* Ta5Ni3 in P4/mmm: ML-DFT-r2SCAN cohesive energy with spin-orbit coupling 6.58 eV/atom